{"compound": "Ta3V26Tc3Rh6", "space_group": "P-3c1", "method": "ML-DFT (r2SCAN)", "smallest principal plasma frequency [eV]": 2.6}
{"compound": "Ni2RhSiC", "space_group": "P1", "method": "ML-DFT (r2SCAN)", "smallest principal plasma frequency [eV]": 2.2}
{"compound": "TaCu6Ni3Ir12W2", "space_group": "No. 12", "method": "ML-DFT (r2SCAN)", "smallest principal plasma frequency [eV]": 2.5}
{"compound": "Ni3Pt4Zn", "space_group": "No. 139", "method": "ML-DFT (r2SCAN)", "smallest principal plasma frequency [eV]": 4.9}
{"compound": "RuN2Co9", "space_group": "No. 166", "method": "ML-DFT (r2SCAN)", "smallest principal plasma frequency [eV]": 2.2}
{"compound": "SrFeAl9", "space_group": "No. 194", "method": "ML-DFT (r2SCAN)", "smallest principal plasma frequency [eV]": 3.4}
{"compound": "Ti4MoC5", "space_group": "No. 166", "method": "ML-DFT (r2SCAN)", "smallest principal plasma frequency [eV]": 3.0}
{"compound": "CrV3N", "space_group": "No. 31", "method": "ML-DFT (r2SCAN)", "smallest principal plasma frequency [eV]": 1.7}
{"compound": "Sc4Sr3S", "space_group": "No. 194", "method": "ML-DFT (r2SCAN)", "smallest principal plasma frequency [eV]": 0.9}
{"compound": "HfRh2Pt8", "space_group": "No. 12", "method": "ML-DFT (r2SCAN)", "smallest principal plasma frequency [eV]": 3.2}
{"compound": "Y4SnInN", "space_group": "Cmcm", "method": "ML-r2SCAN+rVV10", "smallest principal plasma frequency [eV]": 1.0}
{"compound": "BaNiZn", "space_group": "Pnma", "method": "ML-DFT (r2SCAN)", "smallest principal plasma frequency [eV]": 2.2}
{"compound": "HfZr2Sn3Rh2", "space_group": "No. 40", "method": "ML-DFT (r2SCAN)", "smallest principal plasma frequency [eV]": 2.3}
{"compound": "Li3Be4Al8Ni3", "space_group": "P4mm", "method": "ML-DFT (r2SCAN)", "smallest principal plasma frequency [eV]": 3.0}
{"compound": "YCoAu", "space_group": "No. 71", "method": "ML-DFT (r2SCAN)", "smallest principal plasma frequency [eV]": 2.3}
{"compound": "VWCr14", "space_group": "Cmmm", "method": "ML-DFT (r2SCAN)", "smallest principal plasma frequency [eV]": 2.9}
{"compound": "Sr2IrAgN", "space_group": "P4/mmm", "method": "ML-DFT (r2SCAN)", "smallest principal plasma frequency [eV]": 3.1}
{"compound": "Zr3Ir4Ga", "space_group": "R-3", "method": "ML-DFT (r2SCAN)", "smallest principal plasma frequency [eV]": 2.2}
{"compound": "LaYTe2", "space_group": "No. 166", "method": "ML-DFT (r2SCAN)", "smallest principal plasma frequency [eV]": 4.9}
{"compound": "Co2Pt4Zr3", "space_group": "No. 12", "method": "ML-DFT (r2SCAN)", "smallest principal plasma frequency [eV]": 2.3}
{"compound": "MnAlRh6", "space_group": "P4/mmm", "method": "ML-DFT (r2SCAN)", "smallest principal plasma frequency [eV]": 3.7}
{"compound": "HfSnAlPt", "space_group": "No. 47", "method": "ML-DFT (r2SCAN)", "smallest principal plasma frequency [eV]": 4.6}
{"compound": "Mo5Pt4Zn", "space_group": "P4/mmm", "method": "ML-DFT (r2SCAN)", "smallest principal plasma frequency [eV]": 3.0}
{"compound": "Ta5NbGaAg", "space_group": "Immm", "method": "ML-DFT (r2SCAN)", "smallest principal plasma frequency [eV]": 2.9}
{"compound": "Y2Pt", "space_group": "No. 160", "method": "ML-r2SCAN+rVV10", "smallest principal plasma frequency [eV]": 1.7}
{"compound": "Ca2Zn2Cu3", "space_group": "Cmcm", "method": "ML-DFT (r2SCAN)", "smallest principal plasma frequency [eV]": 3.9}
{"compound": "LiPd2In", "space_group": "I4/mmm", "method": "ML-DFT (r2SCAN)", "smallest principal plasma frequency [eV]": 5.8}
{"compound": "Ca2Ti8NbFe", "space_group": "No. 1", "method": "ML-DFT (r2SCAN)", "smallest principal plasma frequency [eV]": 1.3}
{"compound": "BaMgPt2Al", "space_group": "No. 119", "method": "ML-DFT (r2SCAN)", "smallest principal plasma frequency [eV]": 4.1}
{"compound": "Sc4TeSe3", "space_group": "Pmmm", "method": "ML-DFT (r2SCAN)", "smallest principal plasma frequency [eV]": 3.7}
{"compound": "LaCu4Te3", "space_group": "No. 123", "method": "ML-DFT (r2SCAN)", "smallest principal plasma frequency [eV]": 2.0}
{"compound": "Li6CAu2", "space_group": "No. 12", "method": "ML-DFT (r2SCAN)", "smallest principal plasma frequency [eV]": 2.8}